| compound | functional | remark | result |
|---|---|---|---|
| pyrite-type RuTe2 (110)/cubic BeSe (111)A heterojunction | ML-r²SCAN+rVV10 with HSE06 band edges | - | band offset VBM(RuTe2) − VBM(BeSe) 0.36 eV |
| β-Al0.5Ga1.5O3/β-Al1.25In0.25Ga0.5O3 on β-Al0.25Ga1.75O3(001) | an ML model of a dielectric-dependent hybrid with spin–orbit coupling | this method failed a lab check | band offset CBM(β-Al1.25In0.25Ga0.5O3) − CBM(β-Al0.5Ga1.5O3) 0.27 eV |